A fitted model's guesses for materials that may not exist (not calculations).

ML-hybrid DFT (HSE06) run on CsPF₄ (P2₁) finished: predicted band gap = 6.18 eV
ML-hybrid DFT (HSE06) run on Mg8Cd4Se9S3 (Pmc21) finished: predicted band gap = 2.90 eV
ML-hybrid DFT (HSE06) run on Mn₁₃Ge₂I₂₄ (P1̄) finished: predicted band gap = 2.50 eV
ML-hybrid DFT (HSE06) run on RhPdCuSi (F4̄3m) finished: predicted band gap = 0.00 eV
ML-hybrid DFT (HSE06) run on Ti₃Cu₂O (P4₁32) finished: predicted band gap = 0.00 eV
ML-hybrid DFT (HSE06) run on Hg₇AuN₂ (Cmmm) finished: predicted band gap = 0.00 eV
ML-hybrid DFT (HSE06) run on GaMo₃Se₃ (P3̄) finished: predicted band gap = 0.00 eV
ML-hybrid DFT (HSE06) run on C₉H₄FeAg₂O₄ (P2₁/c) finished: predicted band gap = 3.10 eV
ML-hybrid DFT (HSE06) run on La₃Zr₂Bi₆Te₂P (Immm) finished: predicted band gap = 0.00 eV
an ML model of an optimally tuned hybrid with spin-orbit coupling run on ZnC2O4N4H6 (Pc) finished: predicted band gap = 8.38 eV
ML-hybrid DFT (HSE06) run on Zr₃O₇ (C2/m) finished: predicted band gap = 4.43 eV
ML-hybrid DFT (HSE06) run on Ta₄Cu₃Ag₂Te₁₇ (R3m) finished: predicted band gap = 0.00 eV